Values estimated by a neural network for possibly hypothetical materials (not first-principles results)

1. Ge37Si25S38 glass (at.%): ML-r2SCAN+rVV10 (remark: a learned potential made the glass) mass per unit volume 3.14 g/cc
2. amorphous In54Mg25Ga11Zn10 oxide: ML-r2SCAN+rVV10 (remark: a learned potential made the glass) mass per unit volume 5.86 g/cc